Approximate values from a learned model for materials that may not exist (not calculations)

At the ML-HSE06 level, interstitial H in Sr2TiO4 (space group I4/mmm) (remark: further charges may be stable) shows a (+/0) charge transition level below the CBM of 0.06 eV.
At the ML-r²SCAN with HSE06 band edges level, a Sb dopant on a Ge site (Sb_Ge) in Cd2GeSe4Sn (space group I-4, tetragonal) (remark: further charges may be stable) shows a (+/0) charge transition level below the CBM of 0.29 eV.